Estimates from a network trained on simulations.

compound  space group  case  theory  remark  result
Si$_{0.82}$Ca$_{0.13}$B$_{0.05}$O$_{1.23}$N$_{0.41}$ glass  -  -  ML-r2SCAN with HSE06's shift  a learned potential made the glass; this method failed a lab check  estimated Tauc gap 5.62 eV
Sn$_{0.83}$Si$_{0.17}$O$_2$ glass  -  -  ML-r2SCAN+rVV10  a learned potential made the glass  formation energy -1.90 eV/atom
MgIn on InGaAs2(001)  -  -  ML-DFT-r2SCAN  -  interface energy 0.21 J/m²
Ag$_2$CdSiTeSe$_3$  No. 8  uranium-for-silver substitution (UAg), in the growth that favours it most  ML-r2SCAN+rVV10 with HSE06 band edges  further charges may be stable  formation energy with Fermi level in mid gap 2.25 eV
Al$_{0.65}$B$_{0.35}$O$_{0.81}$N$_{0.46}$ glass  -  -  ML-r2SCAN with HSE06's shift  a learned potential made the glass; this method failed a lab check  estimated Tauc gap 5.08 eV
Rh$_2$CoGa (101) surface  No. 123  -  ML-DFT-r2SCAN  -  surface energy 2.12 J/m2
Al0.9375Ga0.0625As0.3125P0.6875/In0.5625Ga0.4375P on GaAs(110)  -  -  ML-HSE06 + spin-orbit coupling  this method failed a lab check  electron barrier from the first layer into the second 0.17 eV
TiSe  P-6m2  -  ML-DFT-r2SCAN  without LO-TO splitting  top optical phonon 281 cm-1